Machine-learning estimates, not calculations

alpha-quartz SiO2 [P3221], Sc on Si's site next to interstitial K
functional: ML-predicted DFT-HSE06
binding energy (positive if they attract) (between neutral defects): 7.42 eV

diamond cubic Si, defect pair of a substitutional Ag impurity and vanadium at an interstitial site
functional: estimated DFT-HSE06
remark: shallow levels aren't counted
transition level above valence band (0/-1): 0.92 eV

3C-CSi [F$\bar{4}$3m, no. 216], nearest-neighbor O$_\text{C}$–Li$_\text{i}$ pair
functional: ML-DFT-HSE06
remark: shallow levels aren't counted
transition level above valence band (+2/+1): 1.16 eV

cubic AsGa, nearest-neighbor F$_\text{As}$–Lu$_\text{Ga}$ pair
functional: ML-estimated DFT-HSE06
binding energy (positive if they attract) (Fermi level at the valence band's top): 0.82 eV